Surrogate-model predictions

ML-HSE06 predicts that Mn migration by the interstitial mechanism in SiC [P63mc] (4H, charge +2) has a long-range migration barrier of 2.83 eV.